Estimates for ideal, clean interfaces

Within ML-r2SCAN+rVV10, tetragonal Sn(101) on a fcc Pd(100) substrate is found to have a work of separation of 3.5 J/m². Pm-3m MgPd(100) on P63mc CdS(11-20) was studied in ML-r2SCAN+rVV10 (remark: this method failed a lab check: work of separation), where its work of separation equals 1.36 J/m². orthorhombic Au2O3(010) on a γ-Sr2GeSe4(100) substrate was studied in ML-r2SCAN+rVV10, where its work of separation equals 1.6 J/m². Pnma NiSi(011) on Pnma Sr2Ge(100) was studied in ML-r2SCAN+rVV10 (remark: this method failed a lab check: work of separation), where its work of separation equals 1.8 J/m². Within ML-r2SCAN+rVV10, Fm-3m TbAs(100) on Fm-3m NdSb(100) is found to have a work of separation of 1.04 J/m². orthorhombic CrB(010) on a tetragonal TiGa3(112) substrate was studied in ML-r2SCAN+rVV10, where its work of separation equals 4.04 J/m². Within ML-r2SCAN+rVV10, P4/mmm MnPt(101) on P4/mbm Nb3Si2(111) is found to have a work of separation of 3.61 J/m². P-62m TaN(10-10) on Pnma LaScO3(100) was studied in ML-r2SCAN+rVV10 (remark: this method failed a lab check: work of separation), where its work of separation equals 2.26 J/m². P-421m BaTe3(001) on Pca21 ZrO2(100) was studied in ML-r2SCAN+rVV10, where its work of separation equals 0.47 J/m². WC-type ZrTe(10-10) on an orthorhombic BaCO3(101) substrate was studied in ML-r2SCAN+rVV10 (remark: this method failed a lab check: work of separation), where its work of separation equals 0.28 J/m². Cmcm VB(010) on Cmcm SrSn(001) was studied in ML-r2SCAN+rVV10, where its work of separation equals 2.07 J/m². cubic Ta3Al2C(110) on an orthorhombic Sr2Nb2O7(010) substrate was studied in ML-r2SCAN+rVV10 (remark: this method failed a lab check: work of separation), where its work of separation equals 1.89 J/m². Within ML-r2SCAN+rVV10, tetragonal BaWO4(001) on a tetragonal Zn3P2(001) substrate is found to have a work of separation of 0.65 J/m². Within ML-r2SCAN+rVV10, orthorhombic SrSi6N8(110) on a cubic ZnSe2(110) substrate is found to have a work of separation of 1.69 J/m². Within ML-r2SCAN+rVV10, anti-ThCr2Si2-type Gd2BiO2(103) on a cubic GaSb(110) substrate (remark: this method failed a lab check: work of separation) is found to have a work of separation of 0.79 J/m². tetragonal ScVO4(100) on a TiO2(110) (P42/mnm) substrate was studied in ML-r2SCAN+rVV10, where its work of separation equals 0.82 J/m². Within ML-r2SCAN+rVV10, P63/mmc Ta3AlC2(0001) on F-43m InP(110) (remark: this method failed a lab check: work of separation) is found to have a work of separation of 2.84 J/m². Within ML-r2SCAN+rVV10, InSe(0001) (P63/mmc) on a rock-salt TbN(100) substrate is found to have a work of separation of 0.45 J/m². cubic BaSe(100) on an orthorhombic Ag2GeO3(001) substrate was studied in ML-r2SCAN+rVV10, where its work of separation equals 1.16 J/m². Within ML-r2SCAN+rVV10, orthorhombic PtGe2(010) on an orthorhombic Hf3AlN(010) substrate is found to have a work of separation of 3.55 J/m². tetragonal MoSi2(101) on an orthorhombic BaI2(101) substrate was studied in ML-r2SCAN+rVV10 (remark: this method failed a lab check: work of separation), where its work of separation equals 0.56 J/m². Chevrel-phase Mo3Te4(10-11) on an orthorhombic BaPd(010) substrate was studied in ML-r2SCAN+rVV10, where its work of separation equals 1.19 J/m². cubic LaN(100) on a rhombohedral Sb2Te2Se(0001) substrate was studied in ML-r2SCAN+rVV10, where its work of separation equals 0.59 J/m². Within ML-r2SCAN+rVV10, P63/mmc Ti(10-11) on Pnma GeS(100) (remark: this method failed a lab check: work of separation) is found to have a work of separation of 3.37 J/m².